Surrogate-model predictions

| compound | space group | system | functional | result |
|---|---|---|---|---|
| monoclinic HfO2 | P21/c | interstitial H next to interstitial Li | ML-HSE06 | pair binding energy for H_i⁺¹ + Li_i⁺¹ → (H_i-Li_i)⁺² (positive means attraction) -0.09 eV |
| theta-aluminum(III) oxide | - | complex formed by a silicon-for-aluminum substitution and an yttrium-for-aluminum substitution | estimated HSE06 | pair binding energy for neutral pair from neutral constituents (positive means attraction) 0.28 eV |
| 2H-moly disulfide | - | complex formed by a tellurium-for-sulfur substitution and a zirconium-for-molybdenum substitution | ML-estimated HSE06 | pair binding energy for Te_S⁰ + Zr_Mo⁻² + h⁺ → (Te_S-Zr_Mo)⁻¹ (positive means attraction) 0.48 eV |
| bixbyite diindium trioxide | - | complex formed by a chlorine-for-oxygen substitution and an oxygen interstitial | ML-estimated HSE06 | pair binding energy for neutral pair from neutral constituents (positive means attraction) 0.11 eV |
| zinc blende SiGe | - | complex formed by an iodine-for-germanium substitution and a tin-for-silicon substitution, modeled as an ordered alloy | ML-estimated HSE06 | pair binding energy for Fermi energy at the valence band edge (positive means attraction) 0.08 eV |
| hexagonal lanthanum sesquioxide | - | complex formed by a carbon-for-oxygen substitution and the copper interstitial | ML-HSE06 | pair binding energy for neutral pair from neutral constituents (positive means attraction) 2.79 eV |
| wurtzite aluminium nitride | P63mc | complex formed by a cadmium-for-aluminum substitution and an yttrium-for-aluminum substitution | ML-estimated HSE06 | pair binding energy for Cd_Al⁰ + Y_Al⁰ → (Cd_Al-Y_Al)⁰ (positive means attraction) 0.08 eV |
| rutile SnO2 | P42/mnm | C on Sn's site next to N on O's site | ML-estimated HSE06 | pair binding energy for C_Sn⁺¹ + N_O⁺⁴ → (C_Sn-N_O)⁺⁵ (positive means attraction) 3 eV |
| α-gallium mononitride | - | complex formed by a carbon-for-nitrogen substitution and the carbon interstitial | ML-predicted HSE06 | pair binding energy for C_N⁻¹ + C_i⁰ → (C_N-C_i)⁻¹ (positive means attraction) 0.84 eV |
| zincite (zinc monoxide) | - | complex formed by a titanium-for-zinc substitution and the nitrogen interstitial | estimated HSE06 | pair binding energy for Ti_Zn⁺² + N_i⁰ → (Ti_Zn-N_i)⁺² (positive means attraction) 0.45 eV |
| cuprite (red copper oxide) | - | complex formed by a sulfur-for-oxygen substitution and a silicon-for-copper substitution | ML-HSE06 | pair binding energy for S_O⁰ + Si_Cu⁻¹ → (S_O-Si_Cu)⁻¹ (positive means attraction) 0.02 eV |
| diamond cubic elemental silicon | Fd-3m | complex formed by substitutional gallium and substitutional selenium | ML-HSE06 | pair binding energy for neutral pair from neutral constituents (positive means attraction) 1.89 eV |
| tetragonal hafnium(IV) silicate | I41/amd | complex formed by a magnesium-for-hafnium substitution and a titanium-for-hafnium substitution | ML-predicted HSE06 | pair binding energy for Mg_Hf⁻¹ + Ti_Hf⁰ → (Mg_Hf-Ti_Hf)⁻¹ (positive means attraction) 0.23 eV |
| tetragonal tin(II) oxide | - | complex formed by a nitrogen-for-oxygen substitution and a scandium-for-tin substitution | ML-HSE06 | pair binding energy for N_O⁻¹ + Sc_Sn⁺¹ → (N_O-Sc_Sn)⁰ (positive means attraction) 0.41 eV |
| 3C-carborundum | F-43m | complex formed by a boron-for-silicon substitution and the nitrogen interstitial | estimated HSE06 | pair binding energy for Fermi energy at the conduction band edge (positive means attraction) 0.83 eV |
| α-quartz GeO2 | P3121 | W on Ge's site next to interstitial Cu | surrogate HSE06 | pair binding energy for W_Ge⁰ + Cu_i⁻¹ → (W_Ge-Cu_i)⁻¹ (positive means attraction) 0.93 eV |
| monoclinic indium gallium zinc oxide | P2/m | complex formed by a tungsten-for-indium substitution and the fluorine interstitial, modeled as an ordered alloy | surrogate HSE06 | pair binding energy for W_In⁺² + F_i⁻¹ → (W_In-F_i)⁺¹ (positive means attraction) 0.99 eV |
| gallium(III) antimonide-I | - | complex formed by a fluorine-for-antimony substitution and a missing gallium atom | ML-HSE06 | pair binding energy for Fermi energy at mid-gap (positive means attraction) 1.89 eV |
| h-BN | P63/mmc | Fe on B's site next to S on N's site | surrogate HSE06 | pair binding energy for Fe_B⁻¹ + S_N⁰ → (Fe_B-S_N)⁻¹ (positive means attraction) 1.64 eV |
| Si2N2O | Cmc21 | Ga on Si's site next to Li on Si's site | ML-HSE06 | pair binding energy for Ga_Si⁰ + Li_Si⁰ → (Ga_Si-Li_Si)⁰ (positive means attraction) 1.1 eV |
| tetragonal SrTiO3 | I4/mcm | As on O's site next to interstitial Co | ML-predicted HSE06 | pair binding energy for As_O⁺⁵ + Co_i⁺² → (As_O-Co_i)⁺⁷ (positive means attraction) -0.32 eV |
| zinc blende gallium monoarsenide | - | complex formed by a silicon-for-arsenic substitution and the nickel interstitial | surrogate HSE06 | pair binding energy for Si_As⁻¹ + Ni_i⁰ → (Si_As-Ni_i)⁻¹ (positive means attraction) 0.22 eV |
| sphalerite zinc telluride | - | complex formed by the beryllium interstitial and the lithium interstitial | ML-estimated HSE06 | pair binding energy for Be_i⁰ + Li_i⁺¹ → (Be_i-Li_i)⁺¹ (positive means attraction) 0.28 eV |
| wurtzite BeO | P63mc | Sc on Be's site next to interstitial Ni | ML-predicted HSE06 | pair binding energy for neutral pair from neutral constituents (positive means attraction) 1.48 eV |
| monoclinic ZrO2 | P21/c | S on O's site next to Si on Zr's site | ML-predicted HSE06 | pair binding energy for S_O⁰ + Si_Zr⁰ → (S_O-Si_Zr)⁰ (positive means attraction) 1.62 eV |
| rhombohedral lanthanum aluminium oxide | R-3c | complex formed by a chlorine-for-oxygen substitution and a missing lanthanum atom | ML-predicted HSE06 | pair binding energy for Cl_O⁺¹ + V_La⁰ → (Cl_O-V_La)⁺¹ (positive means attraction) 1.78 eV |
| monoclinic hafnium zirconate | Pc | complex formed by a carbon-for-oxygen substitution and the cobalt interstitial, modeled as an ordered alloy | estimated HSE06 | pair binding energy for neutral pair from neutral constituents (positive means attraction) 2.63 eV |
| diamond-cubic germanium | - | complex formed by substitutional aluminum and the cobalt interstitial | ML-estimated HSE06 | pair binding energy for Al_Ge⁻¹ + Co_i⁺¹ → (Al_Ge-Co_i)⁰ (positive means attraction) 0.5 eV |
| low quartz (silicon(IV) oxide) | - | complex formed by a nitrogen-for-oxygen substitution and the nitrogen interstitial | ML-estimated HSE06 | pair binding energy for N_O⁰ + N_i⁺¹ → (N_O-N_i)⁺¹ (positive means attraction) 2.79 eV |
| beta-gallium sesquioxide | - | complex formed by an aluminum-for-gallium substitution and a sodium-for-gallium substitution | ML-predicted HSE06 | pair binding energy for Al_Ga⁰ + Na_Ga⁻¹ → (Al_Ga-Na_Ga)⁻¹ (positive means attraction) 0.08 eV |
| cubic zinc monoselenide | - | complex formed by the beryllium interstitial and the manganese interstitial | ML-HSE06 | pair binding energy for Be_i⁺² + Mn_i⁰ → (Be_i-Mn_i)⁺² (positive means attraction) 0.43 eV |
| zinc blende indium monophosphide | F-43m | complex formed by an arsenic-for-indium substitution and the cobalt interstitial | surrogate HSE06 | pair binding energy for As_In⁰ + Co_i⁺¹ → (As_In-Co_i)⁺¹ (positive means attraction) 0.55 eV |